Estimates from a network trained on simulations for known or invented materials (not simulated directly):

ML-r2SCAN+rVV10 gives ZnAs2F8 (C2/c) a hole mass of 5 m_0. ML-r2SCAN+rVV10 predicts that HgCdBr4 (P-4m2) has a hole mass of 1.7 m_0. ML-r²SCAN gives Ca5V4O15 (P1) a hole mass of 11 m_0. ML-r²SCAN gives PtAl7F24 (C2/m) a hole mass of 26 m_0. ML-r2SCAN+U+rVV10 predicts that LiCoBr2Cl (P-1) has a hole mass of 2.5 m_0. ML-r2SCAN+rVV10, averaged at 300 K gives RbKSe3 (Cmc21) a ⟨mh*⟩ of 2.6 m_0. ML-r2SCAN+rVV10 predicts that C8H4N4S2 (P21/c) has a hole mass of 4 m_0. ML-r²SCAN predicts that AgBi4O6Cl (C2) has a hole mass of 5 m_0.